# Neural-network predictions (not simulated directly)

monoclinic Al$_{2}$O$_{3}$(100) on a CuGaS$_{2}$(110) substrate / ML-r2SCAN+rVV10 with HSE06 band edges / valence band offset (Al$_{2}$O$_{3}$ relative to CuGaS$_{2}$): -2.29 eV
CaBiBaSbO6 (space group P21) / ML-hybrid DFT (HSE06) / predicted E$_{g}$: 3.73 eV
Co3GaO6 (space group R-3), Ga on Co's site / ML-r2SCAN with HSE06 band edges (remark: further charges may be stable) / (+1/0) thermodynamic transition level above the valence band edge: 0.60 eV
a-SiO$_{2}$/(Mg,Sn)O$_{x}$/a-HfO$_{2}$ (Mg:Sn = 50:50 in the interlayer) / ML-DFT (r2SCAN) (remark: a learned potential made the glass; this method failed a lab check; the HfO2 is largely crystalline) / gate threshold voltage shift: -0.164 V
Ge2 I2 O1 Rb4 S7 Sb2 (space group No. 1) / ML-r2SCAN+rVV10 / hole effective mass: 3.7 m0
Ba0.5Pb0.5Zr0.25Ti0.75O3/NaSbO3 on Ba0.5Pb0.5TiO3(001) / an ML model of a dielectric-dependent hybrid with spin–orbit coupling (remark: this method failed a lab check) / valence band offset (Ba$_{0.5}$Pb$_{0.5}$Zr$_{0.25}$Ti$_{0.75}$O$_{3}$ relative to NaSbO$_{3}$): 1.41 eV
c-BN(001) contacted by Zr$_{2}$Si / ML-r2SCAN with HSE06 band edges (remark: this method failed a lab check) / n-SBH: 3.26 eV
Be1 Te1 (space group No. 186), (10$\bar{1}$0) face, from the bulk band edges / ML-r2SCAN+rVV10 / E$_{vac}$ − E$_{VBM}$: 5.30 eV
Cu1 Li1 Nd4 O8 (space group No. 65), (100) face, from the bulk band edges / ML-DFT (r2SCAN) (remark: 4f levels left out) / E$_{vac}$ − E$_{VBM}$: 4.94 eV
Al$_{4}$CO$_{4}$(010) on a MgGeP$_{2}$(001) substrate / ML-r2SCAN+rVV10 with HSE06 band edges / valence band offset (Al$_{4}$CO$_{4}$ relative to MgGeP$_{2}$): -2.35 eV
1T-TaS$_{2}$ contact to 1L SnS / ML-r2SCAN+rVV10 with HSE06 band edges (remark: this method failed a lab check) / n-SBH: 1.80 eV
Mg2 Nb2 O8 Ta1 (space group No. 2) / ML-DFT (r2SCAN) / formation energy from the elements: -2.87 eV atom⁻¹
B2SbAs (space group P-4m2) / ML-r2SCAN+rVV10 / orientation-averaged linear expansion coefficient α(300 K): 4.4 ×10⁻⁶ K⁻¹
fcc Pt, dilute limit of Ni doping / ML-DFT (r2SCAN) / E$_{sol}$ relative to the pure solute element: -0.39 eV
As1 Ge1 Mg1 P1 (space group No. 9), point defect v$_{\mathrm{As}}$ / ML-r2SCAN with HSE06 band edges (remark: further charges may be stable) / (0/-1) thermodynamic transition level above the valence band edge: 0.75 eV
melt-quenched amorphous Hf$_{0.6}$Ti$_{0.4}$O$_{0.8}$N$_{0.8}$ / ML-DFT (r2SCAN) (remark: a learned potential made the glass) / zero-frequency dielectric constant: 28.7
Ag4 Ba2 S1 Se7 Th2 (space group No. 15) / ML-r2SCAN+rVV10 / formation energy from the elements: -1.48 eV atom⁻¹
Co1 Cu1 O2 (space group No. 166) / ML-hybrid DFT (HSE06) / electronic contribution to the dielectric constant: 7.19
La3Mg2Sc3Ni3Ir (space group C2) / ML-DFT (r2SCAN) / incompressibility: 61 GPa
Tl3V8Cr8In9F52 (space group P-62m) / ML-DFT (r2SCAN) / shear elastic modulus: 18.0 GPa
F4 N2 O5 S2 (space group No. 1), (102) face / ML-r2SCAN+rVV10 / surface energy σ: 0.11 J m-2
AlGaAs$_{2}$(001) contacted by CoGa$_{3}$ / ML-r2SCAN with HSE06 band edges (remark: this method failed a lab check) / n-SBH: 0.88 eV
Cl5 S1 Te7 W1 (space group No. 54), (210) face / an ML model of the study of adsorption in HSE06 (starting from r2SCAN's structures) / DFT-HSE06 adsorption energy of atomic hydrogen: 0.32 eV
Ba1 Mo1 O4 (space group No. 88), point defect C$_{\mathrm{O}}$, in the growth that favours it most / ML-r2SCAN with HSE06 band edges (remark: further charges may be stable) / midgap formation energy: 3.63 eV
Cd1 Hg1 Se2 (space group No. 122) / ML-r2SCAN and r2SCAN+rVV10 / static k value: 16.5
Al2 Pd1 (space group No. 225), (111) face / an ML model of the study of adsorption in HSE06+D4 (starting from r2SCAN's structures) / adsorption energy E$_{ads}$ of OH calculated using HSE06 with the D4 dispersion correction: -1.41 eV
Fe12 Ge1 Sn3 (space group No. 58), (010) face / ML-DFT (r2SCAN) / surface energy σ: 1.48 J m-2
melt-quenched amorphous 81.2HfO$_{2}$·14.6WO$_{3}$·4.2Ga$_{2}$O$_{3}$ / ML-r2SCAN+rVV10 (remark: a learned potential made the glass) / ρ: 8.48 g/cc
Cs5 F36 Ge1 K6 Pb5 Rb1 Zn6 (space group No. 8) / ML-hybrid DFT (HSE06) / predicted E$_{g}$: 5.13 eV
Br6 Sn1 Zr1 (space group No. 12), (20$\bar{1}$) face, from the bulk band edges / ML-r2SCAN+rVV10 / E$_{vac}$ − E$_{VBM}$: 6.37 eV
In0.875Ga0.125As0.125P0.875/InAs on Al0.875Ga0.125Sb(001) / ML-HSE06 with spin–orbit coupling (remark: this method failed a lab check) / conduction band offset (InAs relative to In$_{0.875}$Ga$_{0.125}$As$_{0.125}$P$_{0.875}$): -0.38 eV
Sb(0001)/Nb-terminated 211 MAX-type Nb$_{2}$AlC(0001) interface / ML-r2SCAN+rVV10 (remark: this method failed a lab check) / W$_{sep}$: 2.14 J m-2